Calculated results with some random noise added

[approximate DFT-r2SCAN] zincblende gallium arsenide [No. 216], Ge_i migration, charge state +2: 3D migration barrier = 1.25 eV
[approximate DFT-r2SCAN] 3C-silicon carbide [No. 216], diffusion of silicon-site nitrogen via silicon vacancies, charge state -1, unpaired electrons: 2: 3D migration barrier = 6 eV
[approximate DFT-r2SCAN] In2O3 [Ia-3], Cu migration by the interstitial mechanism, bixbyite, charge +1: 3D migration barrier = 0.79 eV
[approximate DFT-HSE06] zincblende zinc selenide [No. 216], K_i migration, charge state +1: 3D migration barrier = 0.45 eV
[approximate DFT-r2SCAN] garnet YAG [No. 230], Br_i migration, charge state +1: 3D migration barrier = 1.44 eV
[approximate DFT-r2SCAN] bixbyite scandium oxide [No. 206], Cl_i migration, charge state +1: 3D migration barrier = 2.08 eV
[approximate DFT-r2SCAN] zincblende aluminum arsenide [No. 216], Cu_i migration, charge state +1: 3D migration barrier = 0.14 eV
[approximate DFT-r2SCAN] SnO [P4/nmm], Si migration by the interstitial mechanism, tetragonal, charge 0 (remark: In r2SCAN a form with the displaced host atom further from the guest, or the host further rearranged, lies up to 0.2 eV below the lowest compact form; In r2SCAN, at the lowest form, the triplet lies only +0.07 eV from the closed shell before it relaxes, and no path was calculated in it): migration energy for two-dimensional diffusion in the (0 0 1) plane = 1.81 eV
[approximate DFT-HSE06] GaP [F-43m], B migration by the interstitial mechanism, zinc-blende, charge -1: 3D migration barrier = 0.71 eV
[approximate DFT-HSE06] β-gallium oxide [No. 12], Cu_i migration, charge state +1: migration barrier height along [0 1 0] = 0.36 eV
[approximate DFT-r2SCAN] bulk 2H-molybdenum disulfide [No. 194], Ti_i migration, charge state +2, unpaired electrons: 2 (remark: r2SCAN's barrier changed by -0.16 eV from the smaller supercell to the larger, so it may not be converged in the cell's size): migration energy for two-dimensional diffusion in the (0 0 1) plane = 0.17 eV
[approximate DFT-HSE06] polar orthorhombic hafnium oxide [No. 29], P_i migration, charge state +5: migration barrier height along [0 0 1] = 1.94 eV
[approximate DFT-r2SCAN] bulk 2H-tungsten diselenide [No. 194], Co_i migration, charge state +1, unpaired electrons: 2: migration energy for two-dimensional diffusion in the (0 0 1) plane = 0.45 eV